Within ML-r2SCAN meta-GGA, InScZnO₄ (P1̄) is found to have a wavenumber of the most intense infrared band of 341 cm^-1.